Crystal & Space group & Case & Functional & Remark & Result \\
\hline
CuRu$_{2}$Ir$_{9}$ & P4/mmm & - & ML-DFT-r2SCAN & - & ħω_p 5.57 eV \\
AlPSb (Sb content 50%)–GaAsSb (Sb content 18.75%) heterointerface on Zn$_{0.6875}$Cd$_{0.3125}$S(110) & - & - & ML-HSE06+SOC & this method failed a lab check & conduction band step from AlP$_{0.5}$Sb$_{0.5}$ to GaAs$_{0.8125}$Sb$_{0.1875}$ 0.40 eV \\
AlCr$_{3}$O$_{8}$ & P$\bar{4}$m2 & - & ML-r²SCAN+U & - & shear modulus 77 GPa \\
Nb$_{3}$Sb/6H-SiC(0001) interface & - & - & ML-r²SCAN with HSE06 band edges & this method failed a lab check & electron Schottky barrier 0.76 eV \\
Ti$_{2}$CoPd$_{5}$ & Cmcm & - & ML-DFT-r2SCAN & - & shear modulus 72 GPa \\
amorphous Si36Al33La31 oxide & - & - & ML-r²SCAN+rVV10 & a learned potential made the glass & energy of formation ΔE$_{f}$ -3.33 eV atom⁻¹ \\
Ca$_{8}$Sb$_{5}$Cl & I$\bar{4}$ & neutral vacancy on the Ca sublattice, under calcium-rich conditions & ML-r²SCAN+rVV10 & - & E$_{form}$ 3.04 eV \\
amorphous 51.9SiO$_{2}$-24.4Ta$_{2}$O$_{5}$-23.7Al$_{2}$O$_{3}$ (mol%) & - & - & ML-DFT-r2SCAN & a learned potential made the glass & estimated electronic gap counting tail states 3.76 eV \\
Mg$_{17}$TiSi$_{8}$Sn$_{8}$P$_{34}$ & Cmce & - & ML-DFT-r2SCAN & - & r2SCAN-calculated ε$_{inf}$ 8.8 \\
CoPr2O6 & P2_1/c, #14 & - & ML-DFT-r2SCAN & 4f levels left out & estimated electronic band gap 0.68 eV \\
InGaAs$_{2}$ covered by Si$_{0.7}$P$_{0.3}$O$_{2.15}$ & - & - & ML-r²SCAN with hybrid band edges & a learned potential made the glass; this method failed a lab check & conduction band step from InGaAs$_{2}$ to Si$_{0.7}$P$_{0.3}$O$_{2.15}$ 4.68 eV \\
elpasolite Cs$_{2}$NaYbF$_{6}$ & - & - & ML-DFT-r2SCAN & - & estimated electronic band gap 1.16 eV \\
B5C38N5 & Cm & - & ML-DFT-r2SCAN & without LO-TO splitting & highest optical phonon frequency at Γ 1612 cm-1 \\
Ca$_{2}$AgTeO$_{6}$ & P1 & - & ML-DFT-r2SCAN & - & r2SCAN-calculated ε$_{inf}$ 5.08 \\
potassium hypophosphite (KH$_{2}$PO$_{2}$) & Pnma & (110) slab, from the bulk band edges & ML-DFT-r2SCAN & - & ionization potential 6.47 eV \\
Tl$_{2}$TeO$_{6}$ & P321 & (20$\bar{2}$1) slab & ML-DFT-r2SCAN & - & surface energy σ 0.99 J/m^2 \\
Sn & I41/amd & dilute Ga solute & ML-DFT-r2SCAN & - & dissolution energy from the elemental solute 0.26 eV \\
Ba$_{3}$RhZn & Pmmn & (100) slab & ML-DFT-r2SCAN & - & surface energy σ 0.33 J/m^2 \\
AlAs–Cd$_{0.25}$Mg$_{0.75}$S$_{0.375}$Se$_{0.625}$ heterointerface on InP(001) & - & - & ML-HSE06+SOC & this method failed a lab check & valence band step from Cd$_{0.25}$Mg$_{0.75}$S$_{0.375}$Se$_{0.625}$ to AlAs 1.41 eV \\
Ca(111) on MoB(112) (α-MoB structure) & - & - & ML-r²SCAN+rVV10 & this method failed a lab check & interface separation energy 2.41 J/m^2 \\
Ti$_{6}$RuSb$_{2}$ & P$\bar{6}$2m & - & ML-DFT-r2SCAN & - & ħω_p 2.30 eV \\
RbBiO$_{3}$ & Fd$\bar{3}$m & - & ML-DFT-r2SCAN & - & shear modulus 57 GPa \\
NaYTe$_{2}$ & Cmc2$_{1}$ & - & ML-DFT-r2SCAN & without LO-TO splitting & highest optical phonon frequency at Γ 186 cm-1 \\
CdBr$_{2}$ homobilayer & - & - & ML-r²SCAN+rVV10 & this method failed a lab check & separation energy per unit area 0.185 J/m^2 \\